At the ML model of a dielectric-dependent hybrid+SOC level, BaZr0.75Ti0.25O3/KTaO3 on KSbO3(001) (remark: this method failed a lab check) shows a conduction band discontinuity ΔE_c (positive if higher in KTaO3) of -0.61 eV.